Neural-network predictions for known or invented materials

Task: estimate the ML model of a learned potential result for amorphous Si16Ge7Te64S13.
Answer: density 4.5 g/cm³

Q: What does an ML model of a learned potential give for non-crystalline Si0.53Al0.2Sc0.17La0.1O1.765?
A: The density is 3.0 g/cm³.

Task: estimate the ML model of a learned potential result for non-crystalline As37S17Se46.
Answer: density 3.9 g/cm³

Task: estimate the ML model of a learned potential result for amorphous Si72Al24La4 oxide.
Answer: density 2.5 g/cm³